Estimates, from a fitted model

Columns: ML-estimated bandgap [electronvolts]; ML-estimated energy of formation [eV/at.]; ML-estimated hardness H [GPa]; ML-estimated optical dielectric constant
Zr<sub>1.7484</sub>P<sub>0.1116</sub>CuS<sub>4</sub> | 1.3 -1.46 3.9 9
Y<sub>0.4</sub>Sc<sub>0.6</sub>WN<sub>3</sub> | 1.6 -1.05 9 7.5
Tl3As3S10 | 2.0 -0.20 0.61 6.5
Eu6Ti3Zn3SiO20 | 2.9 -3.18 10 4.6
NdKSb<sub>2</sub>Se<sub>6</sub> | 1.2 -0.91 1.3 9
Al<sub>0.57</sub>In<sub>0.43</sub>N | 3.1 -0.94 12 4.9
La<sub>2</sub>Si<sub>1.9</sub>Ge<sub>0.1</sub>O<sub>7</sub> | 6.6 -3.56 7.6 3.4
Ce0.85Sm0.15O2 | 3.1 -3.79 9 5.4
Fe<sub>0.92</sub>Ni<sub>0.08</sub>S<sub>3</sub>N<sub>2</sub>Cl<sub>4</sub> (P2<sub>1</sub>/c) | 2.3 -0.27 1.2 3.9
Eu<sub>0.62</sub>Ba<sub>0.38</sub>O | 1.5 -3.10 4.7 6.3
Ni<sub>3</sub>SrO<sub>4</sub> | 1.7 -1.66 9 4.9
TeBr<sub>2</sub> (tellurium(II) bromide) | 1.9 -0.32 0.75 6.3
Mg<sub>0.5</sub>Ca<sub>0.5</sub>F<sub>2</sub> | 11.4 -4.07 2.7 1.9
Er<sub>2</sub>RbPS<sub>7</sub> | 2.9 -1.49 2.7 5.0
Ti<sub>2</sub>HN<sub>3</sub> | 1.7 -1.24 11 10
Cu<sub>1.88</sub>Ni<sub>0.12</sub>O | 2.4 -0.63 2.4 6.8
Cu<sub>1.74</sub>Ni<sub>0.26</sub>O | 2.4 -0.66 2.6 6.7
Ag<sub>2</sub>HfRb<sub>2</sub>Te<sub>4</sub> | 1.8 -0.82 1.5 5.7
GeO<sub>8</sub>SrV<sub>2</sub> | 2.9 -2.50 6.6 3.8
CsSmCd<sub>0.8</sub>Zn<sub>0.2</sub>Se<sub>3</sub> | 2.4 -1.57 1.6 5.2
HgDy<sub>2</sub>Se<sub>4</sub> (Fd-3m) | 1.2 -1.56 1.9 7.2
Al<sub>0.95</sub>In<sub>0.05</sub>As | 2.2 -0.57 5.6 8
CsSnIBr1.35Cl0.65 | 1.7 -1.30 0.56 5.1
EuSb1.92Bi0.08S4 | 1.1 -0.90 1.2 9
Li<sub>3</sub>MoBr<sub>0.8</sub>Cl<sub>0.2</sub>O<sub>4</sub> | 4.4 -2.18 2.4 3.0
Ag<sub>6</sub>AsO<sub>5</sub>I | 1.7 -0.60 1.6 5.2
Zn<sub>0.86</sub>Mg<sub>0.14</sub>Te | 2.4 -0.66 1.4 6.9
Ru3BTeO9 | 0.9 -1.36 12 9
SnP<sub>2</sub>S<sub>9</sub> | 2.4 -0.31 1.2 5.1
RbAg<sub>5</sub>S<sub>1.5</sub>Te<sub>1.5</sub> | 0.8 -0.36 0.66 7.8
Cs2AgBr3 | 4.0 -1.58 0.35 2.9
Ag<sub>2</sub>As<sub>2</sub>H<sub>2</sub>O<sub>7</sub> | 3.2 -1.08 2.3 3.1